Learned estimates of DFT results for real and hypothetical materials (not calculations):

formula	space group	system	method	remark	result
rhombohedral In4Ge3O12	R-3	point defect Cl_O	ML-HSE06	further charges may be stable	(+/0) thermodynamic transition level above the valence band edge 3.27 eV
hexagonal SrNi2N2	P6/m	-	ML-r2SCAN	-	bare plasma frequency ωpl 2.36 eV